Surrogate-model predictions

monoclinic HfO2 (P21/c), Zr on Hf's site next to interstitial Mn
functional: surrogate HSE06
remark: shallow levels aren't counted
(+/0) defect level above the top of the valence band: 3.41 eV

w-aluminium nitride, As–Hf complex (As_N–Hf_Al)
functional: ML-estimated HSE06
remark: shallow levels aren't counted
(3+/2+) defect level above the top of the valence band: 0.28 eV